Predictions of a model fitted to DFT for materials that may not exist (not simulated directly).

ML-r²SCAN gives Cs9Na3Pt2Rh6Se16 [P-1] an enthalpy of formation of -0.93 eV atom⁻¹.
ML-r²SCAN gives Sr2Au4In2Al [I4/mmm] an enthalpy of formation of -0.59 eV atom⁻¹.
ML-r²SCAN predicts that CaCo2Ag [P4/mmm] has an enthalpy of formation of 0.14 eV atom⁻¹.
ML-r²SCAN predicts that K3MgZrAlF12 [P21/c] has an enthalpy of formation of -3.73 eV atom⁻¹.
ML-r2SCAN+U predicts that CoMnV4O12 [P1] has an enthalpy of formation of -2.20 eV atom⁻¹.
ML-r²SCAN gives SrLaTa4Ti16Zn2Ge4 [Pmmn] an enthalpy of formation of -0.30 eV atom⁻¹.
ML-r²SCAN gives RbBaZrRh3O8 [Pnma] an enthalpy of formation of -1.95 eV atom⁻¹.
ML-r2SCAN+rVV10 gives Li3V6In9Cu2S5 [Pnma] an enthalpy of formation of -0.60 eV atom⁻¹.
ML-r²SCAN gives Ti2Ga8Au [C2/m] an enthalpy of formation of -0.24 eV atom⁻¹.
ML-r²SCAN gives Zn3BeO4 [P-43m] an enthalpy of formation of -1.92 eV atom⁻¹.
ML-r2SCAN+rVV10 gives B3N3H6Cl6 [Pnma] an enthalpy of formation of -0.90 eV atom⁻¹.
ML-r2SCAN+rVV10 predicts that La2MoTe6O18 [P3c1] has an enthalpy of formation of -1.81 eV atom⁻¹.